Estimates for ideal, clean interfaces

## Cmcm YGe3(010) on P63/mmc La(0001)
surrogate r2SCAN+rVV10 results
work of separation: 2.97 J/m²

## La (001) deposited on TaN-terminated ε-TaN-type TaN (112̄1)
surrogate r2SCAN+rVV10 results
remark: this method has passed no lab check, and failed one on pairs that react
work of separation: 2.91 J/m²

## AlP (110) with a CaTiO₃ (010) overlayer
surrogate r2SCAN+rVV10 results
work of separation: 0.88 J/m²

## MgO₂H₂ (0001) with a 1T'-MoTe₂ (001) overlayer
surrogate r2SCAN+rVV10 results
remark: this method failed a lab check: work of separation
work of separation: 0.26 J/m²

## P-3m1 CaZn2P2(0001) on P63/mmc GaS(0001)
surrogate r2SCAN+rVV10 results
work of separation: 0.27 J/m²

## P63/mmc Ti(10-11) on P63/mmc Ti3SiC2(0001)
surrogate r2SCAN+rVV10 results
work of separation: 5.13 J/m²

## Im-3m Cs(100) on Pm-3m Cu3Au(111)
surrogate r2SCAN+rVV10 results
work of separation: 1.19 J/m²

## Au (001) deposited on Si-terminated RuSi (111)
surrogate r2SCAN+rVV10 results
remark: this method has passed no lab check, and failed one on pairs that react
work of separation: 2.76 J/m²

## CoCr₂O₄ (110) with a CsBr (110) overlayer
surrogate r2SCAN+rVV10 results
work of separation: 0.54 J/m²

## Pnma Sb2S3(101) on Pm-3m PbTiO3(110)
surrogate r2SCAN+rVV10 results
work of separation: 0.62 J/m²

## K (110) deposited on baddeleyite-type HfO₂ (001)
surrogate r2SCAN+rVV10 results
remark: this method failed a lab check: a work of adhesion's change between two substrates
work of separation: 0.81 J/m²

## Nb₂₁S₈ (110) with a Ta (110) overlayer
surrogate r2SCAN+rVV10 results
work of separation: 4.29 J/m²

## Ba (110) deposited on NaF (110)
surrogate r2SCAN+rVV10 results
remark: this method failed a lab check: a work of adhesion's change between two substrates
work of separation: 0.54 J/m²

## trigonal La₂O₃ (0001) with a Pt (110) overlayer
surrogate r2SCAN+rVV10 results
remark: this method failed a lab check: work of separation
work of separation: 1.55 J/m²

## La(111) on Y-ended YB2(0001) (aluminium diboride structure)
surrogate r2SCAN+rVV10 results
remark: this method has passed no lab check, and failed one on pairs that react
work of separation: 1.73 J/m²

## XeF₄ (102̄) with a PtSn (101̄0) overlayer
surrogate r2SCAN+rVV10 results
remark: this method failed a lab check: work of separation
work of separation: 3.56 J/m²

## Cr (110) deposited on IrO₂ (101)
surrogate r2SCAN+rVV10 results
remark: this method has passed no lab check, and failed one on pairs that react
work of separation: 4.88 J/m²

## Ti (0001) with a ScS (100) overlayer
surrogate r2SCAN+rVV10 results
work of separation: 2.34 J/m²

## Nb₃Pt (110) with a HfB₁₂ (110) overlayer
surrogate r2SCAN+rVV10 results
work of separation: 5.97 J/m²

## Fm-3m Pt(111) on P212121 As2O5(101)
surrogate r2SCAN+rVV10 results
remark: this method failed a lab check: work of separation
work of separation: 1.17 J/m²

## Pd (111) deposited on LaGaO₃ (100)
surrogate r2SCAN+rVV10 results
remark: this method failed a lab check: a work of adhesion's change between two substrates
work of separation: 1.42 J/m²

## Ta₂AlC (0001) with a SrNbO₃ (101) overlayer
surrogate r2SCAN+rVV10 results
work of separation: 3.25 J/m²

## hexagonal GaN (101̄0) with an InNbO₄ (010) overlayer
surrogate r2SCAN+rVV10 results
work of separation: 2.21 J/m²

## BaCu₄S₃ (010) with an InTaO₄ (110) overlayer
surrogate r2SCAN+rVV10 results
work of separation: 1.25 J/m²